Estimated by a model fitted to DFT

Q: What does estimated HSE06 give for C incorporated on the Hf sublattice next to Ni incorporated on the Hf sublattice in ferroelectric orthorhombic HfO2 (remark: shallow levels aren't counted)?
A: The (2+/+) double donor level below the conduction band is 5.3 eV.

Task: estimate the ML-HSE06 result for Ba incorporated on the Zn sublattice next to a N interstitial defect in ZnO (remark: shallow levels aren't counted).
Answer: (2+/+) double donor level below the conduction band 2.05 eV

Q: What does ML-HSE06 give for Ag incorporated on the Ti sublattice next to Ga incorporated on the Ti sublattice in rutile TiO2 in P4_2/mnm (remark: shallow levels aren't counted)?
A: The (2−/4−) transition level below the conduction band is 2.12 eV.

Q: What does estimated HSE06 give for K incorporated on the Al sublattice next to Re incorporated on the Al sublattice in AlAs (remark: shallow levels aren't counted)?
A: The (2+/+) double donor level below the conduction band is 1.87 eV.

Task: estimate the ML-estimated HSE06 result for W incorporated on the Sn sublattice next to a C interstitial defect in rutile SnO2 (remark: shallow levels aren't counted).
Answer: (2+/+) double donor level below the conduction band 0.67 eV

Task: estimate the ML-HSE06 result for Nb incorporated on the Al sublattice next to a Mn interstitial defect in AlN (remark: shallow levels aren't counted).
Answer: (3+/2+) triple donor level below the conduction band 3.72 eV

Task: estimate the ML-HSE06 result for a substitutional Pt dopant next to a vanadium interstitial defect in Si (remark: shallow levels aren't counted).
Answer: (2+/+) double donor level below the conduction band 1.1 eV

Task: estimate the ML-HSE06 result for Si incorporated on the Be sublattice next to a Cr interstitial defect in wurtzite BeO in P6_3mc (remark: shallow levels aren't counted).
Answer: (4+/3+) transition level below the conduction band 6.87 eV

Q: What does surrogate HSE06 give for Ca incorporated on the Mg sublattice next to Ni incorporated on the Mg sublattice in MgO (remark: shallow levels aren't counted)?
A: The (0/−) acceptor level below the conduction band is 1.29 eV.

Task: estimate the ML-estimated HSE06 result for Hf incorporated on the Al sublattice next to a Cr interstitial defect in corundum (Al2O3) (remark: shallow levels aren't counted).
Answer: donor ionization energy (+/0) 1.8 eV

Task: estimate the ML-predicted HSE06 result for Nb on Si's site next to interstitial H in HfSiO4 in I41/amd (remark: shallow levels aren't counted).
Answer: (0/−) acceptor level below the conduction band 1.84 eV

Task: estimate the ML-HSE06 result for Zn incorporated on the Ga sublattice next to a Fe interstitial defect in β-Ga2O3 in C2/m (remark: shallow levels aren't counted).
Answer: (2+/+) double donor level below the conduction band 3.84 eV

Q: What does estimated HSE06 give for Ca incorporated on the Si sublattice next to Lu incorporated on the Si sublattice in α-quartz SiO2 (remark: shallow levels aren't counted)?
A: The (0/−) acceptor level below the conduction band is 5.35 eV.

Q: What does estimated HSE06 give for C incorporated on the La sublattice next to a vanadium interstitial defect in A-type La2O3 (remark: shallow levels aren't counted)?
A: The (3−/4−) transition level below the conduction band is 0.89 eV.

Task: estimate the ML-HSE06 result for Cr on C's site next to interstitial O in C in Fd-3m (remark: shallow levels aren't counted).
Answer: donor ionization energy (+/0) 3.4 eV

Q: What does ML-HSE06 give for Y incorporated on the Si sublattice next to a missing N atom in β-Si3N4 (remark: shallow levels aren't counted)?
A: The (0/−) acceptor level below the conduction band is 2.45 eV.